Learned estimates of DFT results for possibly hypothetical materials (not first-principles results)

Compound & Space group & System & Method & Remark & Result \\
\hline
MnNi$_{2}$CuInSi & R3m, no. 160 & - & ML-r²SCAN & - & density 7.61 g/cm³ \\
TiRu$_{2}$P$_{3}$ & P2$_{1}$2$_{1}$2$_{1}$, no. 19 & - & ML-r²SCAN & - & states at Fermi level 0.417 per eV per atom \\
ZrBe5 & P6/mmm & - & ML-r²SCAN & - & vibrational free energy (50 K) 85.8 meV/atom \\
Y2Sc & R3m & - & ML-r²SCAN & - & absorption of a small sphere in water (400 to 700 nm) 19.3 μm²/μm³ \\
La$_{4}$InGa$_{2}$ & P$\bar{3}$1m, no. 162 & - & ML-r²SCAN & - & interband ε2 (1 eV) 39.5 \\
Sc$_{2}$Rh$_{3}$Al & P6$_{3}$/mmc, no. 194 & - & ML-r²SCAN & - & interband ε2 (3 eV) 14.9 \\
PrIr2P2 & I4/mmm, No. 139 & - & ML-r²SCAN & 4f moments left out & lead of parallel spins over the best other order -1 meV per magnetic atom \\
ordered Cs$_{0.5}$Na$_{0.5}$ZnF$_{3}$ & C2/c, no. 15 & - & ML-r²SCAN & - & distance to the next conduction band 2.10 eV \\
La$_{12}$Ga$_{12}$NiPt$_{3}$Rh$_{8}$ & P$\bar{6}$2m, no. 189 & - & ML-r²SCAN & - & reflectance (dip in reflectance) 48.3 % \\
Y$_{3}$Sc$_{2}$Fe$_{3}$O$_{12}$ garnet & - & - & ML-r²SCAN & - & gap slope with pressure -3 meV/GPa \\
MgSc$_{2}$In & P4/mmm, no. 123 & - & ML-r²SCAN & - & plasmonic quality −ε1/ε2 at 633 nm 0.16 \\
V$_{4}$ZnSi & I422, no. 97 & - & ML-r²SCAN & - & least unscreened plasma energy over polarisations 2.15 eV \\
Ge$_{4}$SiS$_{6}$ & Cc, no. 9 & - & ML-r2SCAN+rVV10 and r2SCAN & - & electron polaron binding 41 meV \\
CaSr$_{2}$Ga & Cmcm, no. 63 & - & ML-r²SCAN & - & highest plasma frequency 1.89 eV \\
Fe$_{2}$MnO$_{5}$ & C2/c, no. 15 & - & ML-r2SCAN+U & - & gap slope with pressure 9 meV/GPa \\
pyrochlore Nd$_{2}$Ru$_{2}$O$_{7}$ & - & - & ML-r2SCAN shifted to the HSE06 gap & - & onset of direct absorption at 10 per μm 2.03 eV \\
amorphous GeAsSbTe (atomic ratio Ge:As:Sb:Te = 15:12:3:70) & - & - & ML-r2SCAN+rVV10 & a learned potential made the glass & mean bond length 2.701 Å \\
RePtSbO$_{6}$ & P4$_{2}$nm, no. 102 & - & ML-r2SCAN+U & - & resistivity times mean free path along best axis 97 ×10⁻¹⁶ Ω m² \\
Hf10Sn4Pt2Rh7 & C2/c & - & ML-r²SCAN & - & resistivity times mean free path 34.2 ×10⁻¹⁶ Ω m² \\
LaZrZn$_{2}$Al & I4mm, no. 107 & - & ML-r²SCAN & - & interband ε2 (1.25 eV) 29.4 \\
MgVCl$_{4}$ & P2/m, no. 10 & - & ML-r2SCAN+U+rVV10 & - & distance to the next valence band of its spin 0.003 eV \\
LaBiSe3 & Pnma & - & ML-r2SCAN+rVV10 and HSE06 & - & strongest infrared line's intensity 480 km/mol \\
ScVCo$_{2}$Sb$_{2}$ & Pmn2$_{1}$, no. 31 & antimony monovacancy & ML-DD-RSH-CAM & further charges may be stable & transition level below conduction band (0/-1) 0.43 eV \\
Ta$_{3}$AlCu$_{8}$S$_{12}$ & C2/c, no. 15 & - & ML-r²SCAN & - & cohesive energy 4.68 eV/atom \\